formula	space group	case	functional	remark	result
interface of KNbO₃ with Ba₀.₅Ca₀.₅Zr₀.₂₅Hf₀.₇₅O₃, coherently strained to (001)-oriented SrHf₀.₅Sn₀.₅O₃	-	-	an ML model of a dielectric-dependent hybrid + SOC	this method failed a lab check	conduction band offset Ec(Ba₀.₅Ca₀.₅Zr₀.₂₅Hf₀.₇₅O₃) − Ec(KNbO₃) 2.57 eV
Mg2RhCuZn2	C2/m	-	ML-HSE06 hybrid DFT	-	ΔHf -0.33 eV per atom
monoclinic Er-Al-In-Sn compound ErAl₃In₂Sn₃	Pm	-	ML-r2SCAN meta-GGA	-	plasma frequency 5.21 eV
non-crystalline silicon scandium magnesium oxynitride (Sc/(Si+Sc+Mg) = 0.19, Mg/(Si+Sc+Mg) = 0.16, N/(N+O) = 0.1)	-	-	ML-r2SCAN meta-GGA	a learned potential made the glass	formation energy per atom (ΔEf) -2.84 eV per atom
monoclinic Ag₂HgSiTeS₃	Cm	(010)-oriented surface	ML-r2SCAN meta-GGA	-	ΔE_H₂O* (r2SCAN) -0.72 eV
Au(001) coating on V-terminated V₂AlC(0001)	-	-	ML-r2SCAN+rVV10	this method failed a lab check	work of separation W_sep 4.33 J m-2
amorphous Nb69Bi31 oxide	-	-	ML-r2SCAN+rVV10	a learned potential made the glass	elastic modulus 61 GPa
triclinic Hf₃AsPO₃	P1	O vacancy, growth conditions most conducive to defect formation	ML-r2SCAN with HSE06 band edges	further charges may be stable	energy of defect formation with the Fermi level at the gap centre 1.15 eV
Zr₃Al on a-HfO₂	-	-	ML-r2SCAN meta-GGA	a learned potential made the glass; this method failed a lab check	effective gate work function φm,eff 3.50 eV
hexagonal AuCAs	P6₃mc	evaluated at temperature T = 300 K	ML-r2SCAN meta-GGA	-	κ_lat without phonon-isotope scattering 31.7 W/(m K)
non-crystalline Se₀.₅₄Ge₀.₃Si₀.₁₂As₀.₀₄	-	-	ML-r2SCAN+rVV10	a learned potential made the glass	mass per unit volume 4.24 g cm⁻³
AlOs on a-HfO₂, with 2 interfacial O atoms per nm²	-	-	ML-r2SCAN meta-GGA	a learned potential made the glass; this method failed a lab check	effective gate work function φm,eff 4.04 eV